Surrogate-model predictions

{"formula": "zinc blende SiGe", "case": "Sn–C complex (SnSi–CGe), chemically ordered alloy", "xc": "ML-estimated hybrid DFT (HSE06)", "pair binding energy (EF at midgap, positive = bound) [eV]": 0.4}
{"formula": "β-Ga2O3", "sg": "C2/m", "case": "Be on Ga's site next to Cd on Ga's site", "xc": "surrogate hybrid DFT (HSE06)", "pair binding energy (EF at the CBM, positive = bound) [eV]": -0.27}
{"formula": "monoclinic ZrO2", "sg": "P21/c", "case": "Cd on Zr's site next to Ge on Zr's site", "xc": "estimated hybrid DFT (HSE06)", "pair binding energy (neutral pair from neutral constituents, positive = bound) [eV]": 0.64}
{"formula": "Si2N2O", "sg": "Cmc21, no. 36", "case": "Se–Al complex (SeN–AlSi)", "xc": "ML-hybrid DFT (HSE06)", "pair binding energy (EF at midgap, positive = bound) [eV]": 1.1}
{"formula": "rutile (TiO2)", "case": "Mn–C complex (MnTi–CO)", "xc": "ML-estimated hybrid DFT (HSE06)", "pair binding energy (neutral pair from neutral constituents, positive = bound) [eV]": 1.54}
{"formula": "β-Si3N4", "sg": "P63/m, no. 176", "case": "vacancy–In complex (VSi–InSi)", "xc": "ML-estimated hybrid DFT (HSE06)", "pair binding energy ((In_Si-Va_Si)^{0} formed from In_Si^{0} + Va_Si^{0}, positive = bound) [eV]": 1.59}
{"formula": "alpha-quartz SiO2", "sg": "P3221", "case": "Mg on Si's site next to a vacancy of Si", "xc": "ML-hybrid DFT (HSE06)", "pair binding energy ((Mg_Si-Va_Si)^{5-} formed from Mg_Si^{2-} + Va_Si^{3-}, positive = bound) [eV]": -2.24}
{"formula": "wurtzite AlN", "sg": "P63mc", "case": "Mg on Al's site next to interstitial Fe", "xc": "ML-hybrid DFT (HSE06)", "pair binding energy (neutral pair from neutral constituents, positive = bound) [eV]": 3.68}